Compound, Space group, Functional, States at the Fermi level [per eV per atom]
Ba3Pr5CoBi4, Pm, ML-r2SCAN+rVV10, 0.476
Co3Al2B, P4/mmm, ML-r2SCAN, 0.278
HfThNi2As2, I4mm, ML-r2SCAN, 0.502
Ti2Th2ZrB6, Cmmm, ML-r2SCAN, 0.430
Pd2CrBe, P4/mmm, ML-r2SCAN, 0.321
Sb5Al2, C2/c, ML-r2SCAN, 0.249
La2YPt9, Cmmm, ML-r2SCAN, 0.581
BaPt2SnAs, P21/m, ML-r2SCAN, 0.447
Zn4Ga2Pt, R-3m, ML-r2SCAN, 0.267
Sc3Au, Cmcm, ML-r2SCAN+rVV10, 0.79
InNi2P4, I4/mmm, ML-r2SCAN, 0.290
Y3Rh2Ga, P4/mmm, ML-r2SCAN, 0.490
Tl14SnN, Amm2, ML-r2SCAN, 0.362
CaScNi2Ga2, P-3m1, ML-r2SCAN, 0.598
La2Y3CuSi8Rh5, Immm, ML-r2SCAN, 0.434
Li3La2AlAg3, P-421m, ML-r2SCAN, 0.687
Lu2V3Si5, P4/mnc, ML-r2SCAN, 0.428
MgZr4Zn3, P4/mmm, ML-r2SCAN, 0.265
Ta6BiSb, C2/m, ML-r2SCAN, 0.609
Sc4Ni6RuRh, Cmc21, ML-r2SCAN, 0.72
NbMn3Rh4, P4/mmm, ML-r2SCAN, 0.267
Ag5In6, C2/m, ML-r2SCAN, 0.338
GdNi, Pnma, ML-r2SCAN, 0.675
LaBPdC, P4/nmm, ML-r2SCAN+rVV10, 0.188